Surrogate-model predictions (not first-principles results):

When Sr2MnMoO6 (space group P21/c) is calculated with ML-r2SCAN+U (remark: without LO-TO splitting), the highest Γ-point phonon frequency is 777 cm-1. When Nb3B4(001) on a Ge(110) substrate, lattice match 2 is calculated with ML-r2SCAN+rVV10 (remark: this method failed a lab check), the work of separation W_sep is 3.27 J/m².